Surrogate-model predictions (not simulated directly).

Formula & Symmetry & System & Theory & Result \\
\hline
Bi2Hg3O6 & R-3c & (0001) surface, from the bulk band edges & ML-HSE06 hybrid DFT & E$_{vac}$ − E$_{VBM}$ 5.89 eV \\
orthorhombic CaAg$_2$Al(1 0 0) surface & Pnma, no. 62 & - & ML-r2SCAN meta-GGA & surface energy 0.94 J m⁻² \\
monolayer GaSe on ZrSiSe & - & - & ML-r2SCAN+rVV10 & unrelaxed separation energy per unit area 0.26 J m⁻² \\
orthorhombic Al$_{20}$Ga$_4$Fe$_3$Ni$_{21}$ & Cmmm, no. 65 & - & ML-r2SCAN meta-GGA & shear modulus 82 GPa \\